Neural-network predictions for materials that may not exist (not first-principles results)

La2Sb2SeO7 (Pba2) was studied in ML-r2SCAN, where its ε(0) equals 19.7.
Within ML-HSE06 + SOC, the junction between GaSb and Cd$_{0.9375}$Hg$_{0.0625}$S, (001) orientation, at the in-plane lattice constant of GaAs (remark: this method failed a lab check) is found to have a CBO (Hg$_{0.0625}$Cd$_{0.9375}$S − GaSb) of -0.71 eV.
BeNa$_{2}$F$_{4}$ (Pnma) was studied in ML-r²SCAN+rVV10, where its G-modulus equals 24.3 GPa.
amorphous hafnium bismuth lutetium niobium oxynitride (Bi/(Hf+Bi+Lu+Nb) = 0.37, Lu/(Hf+Bi+Lu+Nb) = 0.17, Nb/(Hf+Bi+Lu+Nb) = 0.06, N/(N+O) = 0.29) was studied in ML-r²SCAN+rVV10 (remark: a learned potential made the glass), where its modulus of elasticity equals 97 GPa.